# Neural-network predictions for materials that may not exist (not calculations)

At the ML-r2SCAN with hybrid band edges level, a-Si$_{0.9}$Ho$_{0.1}$O$_{1.95}$ deposited on GaN (remark: a learned potential made the glass; this method failed a lab check; 4f levels left out) shows a conduction-edge offset (Si$_{0.9}$Ho$_{0.1}$O$_{1.95}$ relative to GaN) of 3.79 eV.